Neural-network predictions:

When the (100) surface of RaFe2(P2O7)2 (P-1) (from the bulk band edges) is calculated with ML-HSE06, the ionization potential (IP) is 9.34 eV.

When BeHf on amorphous HfSiO4 is calculated with ML-r2SCAN (remark: a learned potential made the glass), the rigid work of separation is 2.93 J m-2.